Re(0001)/rhenium diboride-type ReB2(10−10); ML-r²SCAN+rVV10 (remark: this method failed a lab check); work of separation 5.39 J/m²
BiSb6Se3SO3 [R-3]; ML-r²SCAN; bulk modulus 20.3 GPa
BaHfZr2N4 [Pm]; ML-r²SCAN; shear modulus 109 GPa
Fm-3m LiI(110)/P-4m2 InGaAs2(112) [zincblende (110)], lattice match 3; ML-r²SCAN+rVV10 with HSE06 band edges; valence offset (film less substrate) -1.73 eV
bilayer TaSe4Cl; ML-r²SCAN+rVV10 (remark: this method failed a lab check); work of separation 0.282 J/m²
FeRh3Ir4 [C2/m]; ML-r²SCAN; plasma frequency 4.68 eV
Sr2NiAl [P4/mmm]; ML-r²SCAN; formation energy -0.06 eV per atom
Cu2GeSiAs2 [Cm]; ML-r²SCAN; bulk modulus 84 GPa